# Learned estimates of DFT results for known or invented materials (not first-principles results)

With ML-r2SCAN, we obtain for amorphous Te70Sr21Mg9 oxide (remark: a learned potential made the glass) a form. energy of -1.8 eV atom⁻¹.

Calculations on CuSn$_{2}$O$_{3}$ [Pm, monoclinic] with ML-r2SCAN+rVV10 yield an estimated energy gap of 0.0 eV.